Task: estimate the ML-r2SCAN+rVV10 with HSE06 band edges result for As_Se in Ga1 Se1 (No. 187) (remark: further charges may be stable).
Answer: transition level above valence band (0/-1) 0.10 eV

Task: estimate the ML-RPBE result for the Ni1 S3(110) surface (No. 204).
Answer: adsorption energy of H by RPBE -0.09 eV